Estimated by a model fitted to DFT

Crystal & Symmetry & System & Method & Remark & Result \\
\hline
4H-SiC & P63mc & Mg on Si's site next to interstitial F & estimated HSE & - & binding energy of the complex for (Mg_Si–Fᵢ)⁻¹ from Mg_Si⁻² + Fᵢ⁺¹ (positive if bound) 2.17 eV \\
alpha-Al₂O₃ & R3̄c & Cᵢ–Ti_Al pair & ML-predicted HSE & - & binding energy of the complex for (Ti_Al–Cᵢ)⁻² from Ti_Al⁰ + Cᵢ⁻² (positive if bound) 1.33 eV \\
diamond cubic Si & - & Siᵢ–Siᵢ pair & ML-HSE & shallow levels aren't counted & transition level ε(0/+1) measured from the VBM 0.37 eV \\
c-In₂O₃ & - & Sr_In–C_O pair & ML-estimated HSE & - & binding energy of the complex for Fermi level at the host's own trapped hole's level (positive if bound) 2.21 eV \\
monoclinic HfO2 & P21/c & Cd on Hf's site next to W on Hf's site & estimated HSE & shallow levels aren't counted & transition level ε(−1/0) measured from the VBM 3.32 eV \\
LiTaO3 & R3c & As migration by the interstitial mechanism, rhombohedral, charge -1 & ML-HSE & - & migration barrier 0.71 eV \\
cassiterite (SnO₂) & - & Sc_Sn–Ca_Sn pair & surrogate HSE & - & binding energy of the complex for (Ca_Sn–Sc_Sn)⁻² from Ca_Sn⁻¹ + Sc_Sn⁻¹ (positive if bound) 0.2 eV \\
diamond (C) & - & Liᵢ–Ga_C pair & ML-predicted HSE & shallow levels aren't counted & transition level ε(0/+1) measured from the VBM 0.24 eV \\
bixbyite Y₂O₃ & - & Y-vacancy-assisted migration of Y-site B, -3 charge state & estimated HSE & - & migration barrier 2.2 eV \\
baddeleyite (ZrO₂) & - & V_Zr–La_Zr pair & estimated HSE & shallow levels aren't counted & transition level ε(−3/−1) measured from the VBM 2.13 eV \\
GeO2 & P42/mnm & Ga migration by the interstitial mechanism, rutile, charge +1 & ML-predicted r²SCAN & - & migration barrier 0.54 eV \\
alpha-quartz SiO₂ & - & Li_Si–Fe_Si pair & estimated HSE & - & binding energy of the complex for (Fe_Si–Li_Si)⁺¹ from Fe_Si⁰ + Li_Si⁺¹ (positive if bound) 1.65 eV \\
monoclinic Ga₂O₃ & - & Crᵢ–Ca_Ga pair & ML-HSE & - & binding energy of the complex for (Ca_Ga–Crᵢ)⁺¹ from Ca_Ga⁻¹ + Crᵢ⁺² (positive if bound) 1.09 eV \\
zinc-blende CdTe & - & Cr hopping between interstitial positions, +1 charge state & estimated HSE & - & migration barrier 0.59 eV \\
rutile TiO₂ & - & Re hopping between interstitial positions, +2 charge state & ML-predicted r²SCAN & - & migration barrier 1.93 eV \\
zircon-type HfSiO₄ & - & Ta_Si–B_Si pair & ML-estimated HSE & shallow levels aren't counted & transition level ε(−1/0) measured from the VBM 5.84 eV \\